| formula | space group | system | functional | remark | result |
|---|---|---|---|---|---|
| CaZn₂N₂(100) surface | C2 | from the bulk band edges | ML-r²SCAN | - | valence band maximum below the vacuum level 3.63 eV |
| amorphous Nb41Al37Si22 oxide | - | - | ML-r²SCAN+rVV10 | a learned potential made the glass | density 3.51 g/cm^3 |
| CoZn₃(011) surface | Pnma | - | ML-RPBE | - | adsorption energy of atomic sulfur at the GGA-RPBE level -1.16 eV |
| PtSi₃Sb₂ | P1 | Se_Sb | ML-r²SCAN with HSE06 band edges | further charges may be stable | (0/+) donor level above the valence band 0.43 eV |
| amorphous Si₀.₆₂Y₀.₃₈O₀.₉₄₃N₀.₅₇₈ | - | - | ML-r²SCAN | a learned potential made the glass | predicted E_gap (incl. tail states) 3.53 eV |
| Y4AlTeSe2 | Cm | - | ML-r²SCAN+rVV10 | - | predicted band gap 0.00 eV |
| Mg₂MnO₃ | P-3m1 | - | ML-r²SCAN+U | - | formation enthalpy -2.68 eV per atom |
| CuFe9O10 | Pbcn | (211) surface | ML-RPBE | - | adsorption energy of atomic hydrogen at the GGA-RPBE level -0.48 eV |
| Ba₆Mg₄Pa₃Cu₃Te₃S₁₆ | C2/m | - | ML-r²SCAN+rVV10 | - | shear elastic modulus 27.0 GPa |
| L21 Au₂HfIn | - | V_Hf⁰, Hf-rich chemical potentials | ML-r²SCAN | - | formation energy E_f 0.86 eV |
| Rb₂HgO₂ (001) (I4/mmm)/CuAlS₂ (101) (I-42d) interface | - | - | ML-r²SCAN+rVV10 with HSE06 band edges | - | valence band offset ΔE_v (positive if lower in CuAlS₂) 2.02 eV |
| SrPt₁₀Sb₆(121) surface | Pnma | - | ML-r²SCAN | - | E_ads(H) from r2SCAN -0.54 eV |
| GeN₂ | Pa-3 | - | ML-r²SCAN | - | isotropic average of the lattice thermal conductivity tensor at 300 K without isotopic disorder (phonon Boltzmann equation, r2SCAN meta-GGA) 93 W m-1 K-1 |
| CaSc | P-3m1 | - | ML-r²SCAN | - | shear elastic modulus 16.7 GPa |
| NbN (100)/1L GaTe | - | - | ML-r²SCAN+rVV10 with HSE06 band edges | this method failed a lab check | n-SBH 0.28 eV |
| amorphous (La₂O₃)₀.₇(P₂O₅)₀.₂₂(B₂O₃)₀.₀₈ | - | - | ML-r²SCAN+rVV10 | a learned potential made the glass | density 5.46 g/cm^3 |
| LuCuZn₂S₃Se(11-20) surface | R3m | - | ML-r²SCAN+rVV10 | - | γ_surf 0.79 J/m² |
| crystalline MoAlN₂ gate electrode on amorphous Al₂O₃, with 2 interfacial O atoms per nm² | - | - | ML-r²SCAN | a learned potential made the glass | rigid work of separation 3.25 J/m² |
| amorphous Al63Si37 oxynitride with 36% N | - | - | ML-r²SCAN | a learned potential made the glass | predicted E_gap (incl. tail states) 3.31 eV |
| Cr(110) on B-ended NbB2(0001) (aluminium diboride structure) | - | - | ML-r²SCAN+rVV10 | this method failed a lab check | separation work 5.00 J/m² |
| SrMg₂MoN₄ | Pmn2₁ | - | ML-HSE06 | - | ion-clamped dielectric constant 4.74 |
| rhombohedral NaNbO₃ | R3c | Naᵢ | ML-DD-RSH-CAM | further charges may be stable | (0/+) donor level above the valence band 5.02 eV |
| MnTaSe₄(001) surface | P2/m | - | an ML model of the study of adsorption in HSE06+D4 (starting from r²SCAN's structures) | - | H* adsorption energy ΔE_ads (hybrid DFT, HSE06+D4) 0.43 eV |
| Bi2CuNi2V3O12 | C2/c | - | ML-r²SCAN+U | - | formation enthalpy -1.80 eV per atom |
| Mo₂S₅ | P3m1 | - | ML-HSE06 | - | predicted band gap 1.46 eV |
| KAlTe₂ | I2₁3 | - | ML-HSE06 | - | formation enthalpy -0.90 eV per atom |
| RbHIF₇ | P-1 | V_H⁰, H-rich chemical potentials | ML-r²SCAN | - | formation energy E_f 3.65 eV |
| junction between CdTe₀.₈₁₂₅Se₀.₁₈₇₅ and CdSe on GaSb(001) | - | - | ML-HSE06 + SOC | this method failed a lab check | valence band offset ΔE_v (positive if lower in CdSe) 0.84 eV |
| Ca₂Rh₃Si₅ | P-6c2 | - | ML-r²SCAN | - | predicted band gap 0.00 eV |
| MgO | R3m | V_O, in the growth environment that most promotes this defect | ML-r²SCAN with HSE06 band edges | further charges may be stable | formation energy with the Fermi level at midgap 0.51 eV |
| junction between Zn₀.₆₂₅Mg₀.₃₇₅O and In₀.₀₆₂₅Al₀.₁₈₇₅Ga₀.₇₅N on ZnO(0001) | - | - | ML-HSE06 + SOC | this method failed a lab check | valence band offset ΔE_v (positive if lower in In₀.₀₆₂₅Al₀.₁₈₇₅Ga₀.₇₅N) -0.23 eV |
| NaSnSe2 | R-3m | (01-18) surface | ML-r²SCAN | - | work function Φ 4.40 eV |